Machine-learning estimates, not calculations

Calculations on a film of CaF$_{2}$(110) on Sr$_{3}$Ti$_{2}$O$_{7}$(001) with ML-r2SCAN+rVV10 yield a work of separation W$_{sep}$ of 0.63 J m⁻².
With ML-r2SCAN+rVV10, we obtain for a film of LaSeF(10$\bar{1}$0) on CaCN$_{2}$(01$\bar{1}$2) a work of separation W$_{sep}$ of 0.53 J m⁻².
With ML-r2SCAN+rVV10, we obtain for a film of TiC(100) on Na$_{2}$Se(110) (remark: this method failed a lab check: work of separation) a work of separation W$_{sep}$ of 0.45 J m⁻².
With ML-r2SCAN+rVV10, we obtain for a film of TaC(100) on ZrAl$_{3}$(001) a work of separation W$_{sep}$ of 2.12 J m⁻².